Surrogate-model predictions

P-3m1 PtSe2(0001) on Pmn21 Cu2MgSiS4(010); estimated r²SCAN+rVV10 (remark: this method failed a lab check: work of separation); work of separation 0.41 J/m²
tetragonal Ti$_{5}$Se$_{4}$ (110) on cubic Co$_{2}$FeAl (110); estimated r²SCAN+rVV10; work of separation 1.99 J/m²
TiSi$_{2}$ (010) (Cmcm) on rhombohedral NaTmS$_{2}$ (10$\bar{1}$4); estimated r²SCAN+rVV10 (remark: this method failed a lab check: work of separation); work of separation 1.39 J/m²
I4/mcm Pt3Ge(101) on I41/amd Sn(100); estimated r²SCAN+rVV10; work of separation 2.36 J/m²
Ce (111) bonded to KCl (110); estimated r²SCAN+rVV10 (remark: this method failed a lab check: a work of adhesion's change between two substrates); work of separation 0.6 J/m²
tetragonal MoSi$_{2}$ (001) on hexagonal Zn (0001); estimated r²SCAN+rVV10; work of separation 1.81 J/m²
hexagonal BaAg$_{5}$ (10$\bar{1}$0) on tetragonal Pt$_{2}$Si (101); estimated r²SCAN+rVV10; work of separation 2.1 J/m²
C2/m Ni3Sn4(20-1) on Cmce Ga(100); estimated r²SCAN+rVV10; work of separation 1.8 J/m²
trigonal PtSe$_{2}$ (0001) on orthorhombic Ta$_{5}$B$_{6}$ (010); estimated r²SCAN+rVV10; work of separation 1.2 J/m²
tetragonal CuAl$_{2}$ (110) on tetragonal MgSiAs$_{2}$ (001); estimated r²SCAN+rVV10 (remark: this method failed a lab check: work of separation); work of separation 1.53 J/m²
cubic HfN (100) on TiO$_{2}$ (100) (P4$_{2}$/mnm); estimated r²SCAN+rVV10 (remark: this method failed a lab check: work of separation); work of separation 1.95 J/m²
R-3c Zr3O(10-11) on P4/nmm BiOCl(001); estimated r²SCAN+rVV10 (remark: this method failed a lab check: work of separation); work of separation 1.02 J/m²
Fm-3m Pb(110) on Cmcm CaTi2O4(010); estimated r²SCAN+rVV10; work of separation 1.24 J/m²
orthorhombic YGe$_{3}$ (010) on cubic YMg (100); estimated r²SCAN+rVV10; work of separation 3.83 J/m²
cubic ScAl$_{3}$ (110) on orthorhombic KAs (010); estimated r²SCAN+rVV10 (remark: this method failed a lab check: work of separation); work of separation 0.74 J/m²
P42/nmc ZrO2(101) on I41/amd LuVO4(100); estimated r²SCAN+rVV10; work of separation 1.37 J/m²
orthorhombic CoB (001) on cubic MgAu (110); estimated r²SCAN+rVV10; work of separation 2.66 J/m²
hexagonal AlN (11$\bar{2}$0) on SiC (110) (F$\bar{4}$3m); estimated r²SCAN+rVV10; work of separation 2.96 J/m²
cubic Au (111) on cubic Co$_{2}$MnGa (111); estimated r²SCAN+rVV10; work of separation 3.22 J/m²
P-6m2 TaN(10-11) on R-3m Ba3Nb2O8(0001); estimated r²SCAN+rVV10 (remark: this method failed a lab check: work of separation); work of separation 1.25 J/m²
Na (110) bonded to O-terminated PdCoO$_{2}$ (0001); estimated r²SCAN+rVV10 (remark: this method has passed no lab check, and failed one on pairs that react); work of separation 3.39 J/m²
tetragonal InGaSb$_{2}$ (001) [zincblende (100)] on tetragonal PrOBr (001); estimated r²SCAN+rVV10; work of separation 0.19 J/m²
Pnnm CrB4(100) on Im-3m Na(110); estimated r²SCAN+rVV10; work of separation 2.02 J/m²
Pm-3n Mo3Ge(100) on R3m InSe(0001); estimated r²SCAN+rVV10 (remark: this method failed a lab check: work of separation); work of separation 1.74 J/m²